Estimates, from a fitted model

Columns: ML-estimated Debye characteristic temperature [K]; ML-estimated bulk modulus [GPa]
Ti0.3Ge0.7SiO4: 549 76
cubic La5Sn8 (space group I-43m, No. 217): 215 58
NbRuSi: 365 231
tetragonal Sr2CuTe0.43W0.57O6 (space group I4/m, No. 87): 387 134
Hf5Ga2.7Sn0.3: 275 121
Pb1.9Bi0.1Pd: 156 74
KMn(GeO3)2: 409 77
NiYTiVP: 408 129